Machine-learning estimates for real and hypothetical materials (not simulated directly):

LaYO$_4$ [P4$_1$22] / ML-r2SCAN, quasi-harmonic to first order / mean linear thermal expansion at 300 K by r2SCAN: 7.2 10⁻⁶/K
mercuric selenide [F$\bar{4}$3m] / ML-r2SCAN, quasi-harmonic to first order / mean linear thermal expansion at 300 K by r2SCAN: 4.8 10⁻⁶/K
C$_3$Ge [Pm$\bar{3}$n] / ML-r2SCAN / mean linear thermal expansion at 300 K: 8.0 ppm/K
BaMg3O4 [R-3m] / ML-r2SCAN, quasi-harmonic to first order / mean linear thermal expansion at 300 K by r2SCAN: 14.1 10⁻⁶/K
SrAc$_2$O$_4$ [Fd$\bar{3}$m] / ML-r2SCAN, quasi-harmonic to first order / mean linear thermal expansion at 300 K by r2SCAN: 6.4 10⁻⁶/K
Zr$_2$Si$_3$Se [Cmcm] / ML-r2SCAN / mean linear thermal expansion at 300 K: 9.5 ppm/K
MoPtSi [Pnma] / ML-r2SCAN, quasi-harmonic to first order / mean linear thermal expansion at 300 K by r2SCAN: 7.4 10⁻⁶/K
Zr$_5$Sb$_4$ [P6$_3$/mcm] / ML-r2SCAN / mean linear thermal expansion at 300 K: 10.9 ppm/K